According to ML-DFT (r2SCAN), CuRhAs (P4/nmm) has an elastic constant (C11) of 201 GPa.

At the ML-r2SCAN+rVV10 level, La2MgBi5 (P2/m) shows an elastic constant (C11) of 74 GPa.